Surrogate-model predictions for real and hypothetical materials (not calculations).

1L MoSSe (Se side down) in contact with TaN(110); ML-r²SCAN+rVV10 with HSE06 band edges (remark: this method failed a lab check); E$_{c}$ − E$_{F}$ at the interface 0.6 eV
1L ZrS$_{3}$ in contact with TiN(100); ML-r²SCAN+rVV10 with HSE06 band edges (remark: this method failed a lab check); E$_{c}$ − E$_{F}$ at the interface 0.2 eV
1L SnO in contact with HfTe$_{2}$; ML-r²SCAN+rVV10 with HSE06 band edges (remark: this method failed a lab check); E$_{c}$ − E$_{F}$ at the interface 2.6 eV
1L ZrSe$_{2}$ in contact with TiN(100); ML-r²SCAN+rVV10 with HSE06 band edges (remark: this method failed a lab check); E$_{c}$ − E$_{F}$ at the interface 0.2 eV
1L BiOCl in contact with Al(100); ML-r²SCAN+rVV10 with HSE06 band edges (remark: this method failed a lab check); E$_{c}$ − E$_{F}$ at the interface -0.2 eV
1L MoSe$_{2}$ in contact with Zr(10$\bar{1}$0); ML-r²SCAN+rVV10 with HSE06 band edges (remark: this method failed a lab check); E$_{c}$ − E$_{F}$ at the interface 0.8 eV
1L PtTe$_{2}$ in contact with Mo(111); ML-r²SCAN+rVV10 with HSE06 band edges (remark: this method failed a lab check); E$_{c}$ − E$_{F}$ at the interface 1.1 eV
monolayer WSi2N4 on TaC(100); ML-r²SCAN+rVV10 with HSE06 band edges (remark: this method failed a lab check); E$_{c}$ − E$_{F}$ at the interface 0.4 eV
1L α-In$_{2}$Se$_{3}$ (tetrahedral In down) in contact with Ru(0001); ML-r²SCAN+rVV10 with HSE06 band edges (remark: this method failed a lab check); E$_{c}$ − E$_{F}$ at the interface 0.1 eV
monolayer WSSe (Se side down) on Tl(10-10); ML-r²SCAN+rVV10 with HSE06 band edges (remark: this method failed a lab check); E$_{c}$ − E$_{F}$ at the interface 0.6 eV
monolayer MoSSe (Se side down) on NiTe2; ML-r²SCAN+rVV10 with HSE06 band edges (remark: this method failed a lab check); E$_{c}$ − E$_{F}$ at the interface 1.0 eV
monolayer BiOCl on graphite; ML-r²SCAN+rVV10 with HSE06 band edges (remark: this method failed a lab check); E$_{c}$ − E$_{F}$ at the interface 0.0 eV